Calculated results with some random noise added

At the approximate DFT-HSE06 level, Mg on Al's site next to Y on Al's site in α-Al2O3 [R-3c] shows a binding energy (positive if they attract) (Mg_Al(+1) + Y_Al(+1) → Mg_Al–Y_Al(+2)) of 0.51 eV.

At the approximate DFT-HSE06 level, the N–Ti complex (N_{i}–Ti_{Hf}) in monoclinic hafnium dioxide [P21/c, #14] (remark: Ti_Hf–N_i(+5) may not be converged; Ti_Hf–N_i can rearrange into a lower defect; N_i can rearrange into a lower defect) shows a binding energy (positive if they attract) (Fermi level at the host's own trapped hole's level) of 1.26 eV.